Surrogate-model predictions

compound & symmetry & case & functional & remark & result \\
\hline
monoclinic HfO2 & P21/c & complex of molybdenum replacing a hafnium atom and yttrium replacing a hafnium atom & estimated HSE06 & - & fixed-charge binding energy for Mo_Hf(+1) + Y_Hf(-1) → Mo_Hf–Y_Hf(0) 0.31 eV \\
SiC & P63mc & migration of interstitial Ru, 4H, charge +1 & estimated r2SCAN & - & migration energy 2.29 eV \\
h-BN & P63/mmc & nearest-neighbour pair of a single O atom replacing N and Cd occupying one B site & ML-predicted HSE06 & - & binding energy (positive if they attract) (Cd_B(-1) + O_N(0) → Cd_B–O_N(-1)) 2.6 eV \\
α-Al2O3 & - & complex of substitutional P on the O sublattice and the O vacancy & ML-HSE06 & - & binding energy (positive if they attract) (P_O(+1) + v_O(+2) → P_O–v_O(+3)) 0.6 eV \\
Si2N2O & Cmc21 & Zn atom occupying a Si site beside substitutional C on the N sublattice & ML-estimated HSE06 & - & binding energy of the pair in charge state -2 -0.02 eV \\
crystalline InGaZnO4, with Ga and Zn ordered in rows & - & Sb-on-In substitution adjacent to one S atom in place of a host O atom & ML-estimated HSE06 & - & E_B (neutral) -0.07 eV \\
alpha-quartz SiO2 & P3221 & P-on-Si substitution immediately neighbouring one Lu atom in place of a host Si atom & ML-HSE06 & - & stabilization energy of the pair in Lu_Si(-1) + P_Si(+1) → Lu_Si–P_Si(0) 1.57 eV \\
diamond cubic Si & Fd-3m & Au on Si's site next to interstitial N & ML-HSE06 & shallow levels aren't counted & 0/-1 thermodynamic level (from VBM) 0.73 eV \\
monoclinic ZrO2 & - & tantalum substituting for zirconium paired with a Co_i interstitial & surrogate HSE06 & - & binding energy for all-neutral constituents 0.37 eV \\